At the ML-HSE level, lead zinc fluoride (PbZnF6) in No. 148 shows a high-frequency dielectric constant of 2.45.
At the ML-r²SCAN+rVV10 level, amorphous Si74N17H9 at 2.211 g/cm³ (remark: a learned potential made the glass) shows an energy of formation from the elements of -0.07 eV per atom.